According to ML-r2SCAN, Fe₃₃Hf₂₄P₄₃ glass (at.%) (remark: a learned potential made the glass) has a density of 8.63 g cm⁻³.

According to ML-r²SCAN+rVV10, As₃₉P₅₆Se₅ glass (at.%) (remark: a learned potential made the glass) has a density of 3.61 g cm⁻³.

At the ML-r²SCAN+rVV10 level, Si₀.₄₅Y₀.₂₈Ta₀.₂₇O₀.₈₆N₀.₇₆ glass (remark: a learned potential made the glass) shows a density of 5.55 g cm⁻³.

According to ML-r2SCAN, glassy Co₅₅W₆B₃₉ (at.%) (remark: a learned potential made the glass) has a density of 8.92 g cm⁻³.

At the ML-r2SCAN level, glassy Ga₆₇Cu₂₂Al₁₁ (at.%) (remark: a learned potential made the glass) shows a density of 6.12 g cm⁻³.

At the ML-r2SCAN level, amorphous Cu56Mo44 (remark: a learned potential made the glass) shows a density of 9.46 g cm⁻³.

At the ML-r²SCAN+rVV10 level, Te₇₅Ag₂₅ glass (remark: a learned potential made the glass) shows a density of 6.70 g cm⁻³.

At the ML-r²SCAN+rVV10 level, (La₂O₃)₀.₇₃₉(HfO₂)₀.₂₆₁ glass (remark: a learned potential made the glass) shows a density of 6.68 g cm⁻³.